About these data: all values are estimated by a machine-learned model of the named method and are neither calculated nor measured. Some random noise has been added.

ML-predicted DFT (r2SCAN) | the TiN(001)/ThO2(110) (fluorite type) junction incorporating 3.8 atoms/nm² of phosphorus (remark: not checked against measurements) | interfacial work of separation | about 0.3 J/m²
When Zr on the Sr site paired with Al in an interstitial position in antiferrodistortive SrTiO3 is treated with ML-predicted hybrid DFT (HSE06), the binding energy (positive if they attract) (between neutral defects) is about 1.7 eV.
The interfacial segregation energy (energy at the preferred interface site, taking the semiconductor interior as zero) that ML-predicted DFT (r2SCAN) assigns to the palladium interstitial at an interface site in the Pd/Si(001) stack (remark: an idealized interface) is -1.69 eV.
Density functional theory with ML-predicted DFT (r2SCAN) puts the segregation energy (dopant energy at the best interface site minus that inside the semiconductor) for an interface between NbCr2 (relaxed from COD 1524739) and Si(001) containing substitutional arsenic on the Si site (remark: an idealized interface) at -0.95 eV.
